Estimated by a model fitted to DFT

ML-estimated HSE06 predicts that Ga on Si's site next to La on C's site in 4H-SiC in P63mc (remark: shallow levels aren't counted) has a +2/+1 level, VBM-referenced of 0.92 eV.